non-crystalline SiHfOx (Si:Hf = 60:40) / ML-r2SCAN+rVV10 (remark: a learned potential made the glass) / Young's modulus (Y) 80 GPa
Ag(110) contact on CaSe(100) / ML-r2SCAN+rVV10 with HSE06 band edges (remark: this method failed a lab check) / electron injection barrier 0.91 eV
Os(10-10)–monolayer Bi2Te3 interface / ML-r2SCAN+rVV10 with HSE06 band edges (remark: this method failed a lab check) / electron injection barrier -0.48 eV
GaSe2 (space group P1), Sb on Se's site / ML-r2SCAN+rVV10 with HSE06 band edges (remark: further charges may be stable) / (0/-) acceptor level above the valence band 0.96 eV
triclinic S10H24Ga2Cl6P2 (space group P-1) / ML-HSE06 hybrid DFT / predicted E_gap 4.86 eV
Cd2HgGeSeS3 (space group P4bm), neutral Hg vacancy, Hg-rich / ML-r2SCAN meta-GGA / ΔEf 0.90 eV
tetragonal K2UO4 (space group I4/mmm), H at an interstitial site, at the chemical potential limit most favorable to the defect / ML-r2SCAN with HSE06 band edges (remark: further charges may be stable) / E_form (EF at midgap) 0.39 eV
Li2NiP4O12 (space group P-1) / ML-r2SCAN+U / E_f -2.39 eV per atom